Surrogate-model predictions for materials that may not exist (not calculations).

With ML-r2SCAN, we obtain for Hf3Be3Cd3MoN10 (P2) a maximum phonon gap of 20 cm-1. Calculations on Ca3GaTi2Ge3O14F (P-1) with ML-r2SCAN with spin–orbit coupling yield a spin splitting ΔEVB of 0.0 meV. With ML-r2SCAN, we obtain for Sc5Y2Te (I4/mcm) an interband part of Im ε(ω) at a photon energy of 0.75 eV of 44. With ML-r2SCAN+rVV10, we obtain for Sc3In2Se (Immm) an elastic modulus (E) of 86 GPa. Calculations on ScNb3Se2S6 (C2/m) with ML-r2SCAN+rVV10 yield a C33 of 63 GPa. Calculations on Ti5AuPd6 (Immm) with ML-r2SCAN yield a cohesive energy with SOC of 4.9 eV/atom. With ML-r2SCAN+U shifted to the HSE06 gap, we obtain for CsLuFeAt3 (Cmcm) a n(589 nm) of 2.4. Calculations on NiPd3Te8 (C2/m) with ML-r2SCAN+rVV10 yield a predicted band gap including spin-orbit coupling of 0.0 eV. With ML-r2SCAN, we obtain for Pr3SbS5Cl2 (Cc) a density of states effective mass of holes of 3.7 m_e. With ML-r2SCAN shifted to the HSE06 gap, we obtain for Na2Ca(CO3)2 (R-3m) a birefringence at a wavelength of 589 nm of 0.18. Calculations on the neutral point defect V_C in TiIr5C6 (C2/m) with ML-r2SCAN yield a total magnetic moment change ΔM upon vacancy formation of 0.00 μB. Calculations on Cu2AgSn3W3F23 (P21/m) with ML-r2SCAN+U yield a predicted rate of change of the minimum vertical gap with the natural logarithm of volume of 0.4 eV. Calculations on Ge(AsO3)2 (P21/c) with ML-r2SCAN yield a vibrational free energy F_vib at T = 600 K of -25 meV/atom. Calculations on Sr4Cd2BiF15 (C2/m) with ML-r2SCAN+rVV10 shifted to the HSE06 gap yield a static electronic birefringence of 0.007. Calculations on LiCu3Ni4O12 (Im-3) with ML-r2SCAN yield an average volume per atom of 8.8 Å^3/atom. Calculations on Pd3Pb3Bi4 (R-3) with ML-r2SCAN+rVV10 yield an elastic modulus (E) of 45 GPa. Calculations on BaSrLaBiO6 (P222) with ML-r2SCAN shifted to the HSE06 gap yield a birefringence at a wavelength of 589 nm of 0.010. Calculations on AlAg12Bi2Au (C2/c) with ML-r2SCAN yield an ωp,max of 5.2 eV. Calculations on the point defect O_As in LiBaAs (P-6m2) (growth conditions giving the lowest defect formation energy) with ML-r2SCAN+rVV10 with HSE06 band edges (remark: further charges may be stable) yield a formation energy (charge +1, Fermi level at VBM) of 1.0 eV. With ML-r2SCAN, we obtain for Sr2TcN3 (P-1) an energy separation between the two highest valence bands of 0.36 eV. With ML-r2SCAN, we obtain for HfAuZn2 (P4/mmm) a universal elastic anisotropy (AU) of 1.5. Calculations on La4Sn5 (P63/mcm) with ML-r2SCAN yield an interband part of Im ε(ω) at a photon energy of 1 eV of 30. Calculations on Ca4Ni7Sb6 (Im-3m) with ML-r2SCAN yield a cohesive energy with SOC of 3.8 eV/atom. Calculations on Ba3Ga2Sn2 (C2/m) with ML-r2SCAN yield an interband part of Im ε(ω) at a photon energy of 5 eV of 6.0. With ML-r2SCAN, we obtain for Mn2ZnSi (Cmmm) a density of 6.4 g/cc. Calculations on Ge12H8F2OSe (P-1) with ML-r2SCAN with spin–orbit coupling yield a bandgap (r2SCAN, SOC included) of 1.3 eV. With ML-r2SCAN, we obtain for the (211) surface plane of Cu7Zn9 (Pm-3m) a tensile surface stress τ averaged over in-plane directions of 2.0 N/m. With ML-r2SCAN, we obtain for Ca2Mg4Co3 (Cmce) a 400–700 nm absorption cross section per volume of a sphere in water in the small-particle limit of 20 μm²/μm³. With ML-r2SCAN, we obtain for Zr13Nb3Zn3Au13 (R-3m) a luminous transmittance T_lum for a 10 nm thin film of 22 %. With ML-r2SCAN, we obtain for CaAg2Ge (Cmcm) a lowest of the three principal unscreened plasma energies of 3.3 eV. Calculations on NaBeAs (P4/nmm) (T = 300 K) with ML-r2SCAN yield a lattice thermal conductivity along [001] of 3.1 W m⁻¹ K⁻¹. Calculations on Sc6CP2Te3 (C2/m) with ML-r2SCAN yield a B/G of 1.5.